## Al14FeCo7Pd2 [Fm-3m], (111) slab
ML-r²SCAN+rVV10 results
surface energy σ: 2.09 J/m2

## Li2Nb5Ru3Cu3Al2Sn3 [C2], (20-1) surface
ML-DFT-r2SCAN results
surface energy σ: 1.93 J/m2

## K2Na2ZnSbAs [R3m], (10-11) surface
ML-DFT-r2SCAN results
surface energy σ: 0.27 J/m2

## Sr2ZnPbSe3O8 [P2/m], (101) slab
ML-DFT-r2SCAN results
surface energy σ: 0.40 J/m2

## CaAs2 [P4_332], (210) slab
ML-DFT-r2SCAN results
surface energy σ: 0.53 J/m2

## Ba2Ge3O8 [Cmc2_1], (110) slab
ML-DFT-r2SCAN results
surface energy σ: 0.72 J/m2

## Zn3In2O4 [I-4m2], (100) surface
ML-DFT-PBEsol results
surface energy σ: 0.51 J/m2

## Ba2Sr2CuAsS3 [P63/mmc], (10-11) surface
ML-DFT-r2SCAN results
surface energy σ: 0.75 J/m2